Estimates for ideal, clean interfaces

orthorhombic PdSi(111) grown on orthorhombic Ta₅B₆(010) by ML-r²SCAN+rVV10 => W_sep 3.7 J/m2
CoAl(110)–FeSi-type RhSi(001) interface by ML-r²SCAN+rVV10 (remark: this method has passed no lab check, and failed one on pairs that react) => W_sep 3.45 J/m2
tetragonal AgInSe₂(101) grown on orthorhombic YF₃(010) by ML-r²SCAN+rVV10 => W_sep 0.41 J/m2
trigonal Li₂CeP₂(0001) grown on rhombohedral Bi₂Te₂S(0001) by ML-r²SCAN+rVV10 => W_sep 0.41 J/m2